Source of all values: a machine-learned model estimating the named method's output, not calculations or measurements. Some random noise has been added.

Based on surrogate hybrid DFT (HSE06), the binding energy (positive if they attract) (between neutral defects) for C_O-Mo_Ti in anatase (titanium(IV) oxide) is estimated at 2.1 eV.
The entry for the complex formed by titanium at an interstitial site and oxygen-site phosphorus in monoclinic HfO2 records the surrogate hybrid DFT (HSE06) pair binding energy (neutral defects, positive = bound) as about 3.7 eV.
Result for one Ru atom in an interstitial position located at the Si(110)/Mo3Ge (A15) boundary (remark: an idealized interface), surrogate DFT (r2SCAN) level, segregation energy (dopant energy at the best interface site minus that inside the semiconductor): -2.39 eV.
Modelling a Ni–W defect pair (Ni_{Si}–W_{i}) in Si-I with surrogate hybrid DFT (HSE06), one finds that the E_bind (neutral defects, positive means attraction) is 2.2 eV.
For the In(101)-on-LiF(001) interface carrying Mg at 7.2 atoms per nm² (remark: not checked against measurements), the surrogate DFT (r2SCAN) relaxed film-substrate work of separation is 0.38 J m⁻².
Surrogate hybrid DFT (HSE06) predicts the pair binding energy (neutral defects, positive = bound) for the complex formed by a Cr interstitial defect and La incorporated on the Ge sublattice in zinc blende SiGe (F4̄3m, an ordered alloy) to be about 1.7 eV.
Result for As on O's site next to interstitial Cl in hexagonal La2O3 (P-3m1), surrogate hybrid DFT (HSE06) level, complex binding energy for neutral defects (isolated defects minus complex): 0.2 eV.
The surrogate DFT (r2SCAN) result for the interfacial segregation energy of Be occupying one Si site at the buried interface of Au3Zn-covered Si(111) (remark: an idealized interface) is about -0.95 eV.
For the segregation energy (negative when the best interface site is more stable than a site inside the semiconductor) of the Te_Ge substitutional defect at the junction of Ni3Si and Ge(110) (remark: an idealized interface), surrogate DFT (r2SCAN) yields -2.6 eV.
For the binding energy (positive if they attract) (between neutral defects) of Sb on P's site next to Se on P's site in zinc-blende InP (F-43m), surrogate hybrid DFT (HSE06) yields 0.78 eV.
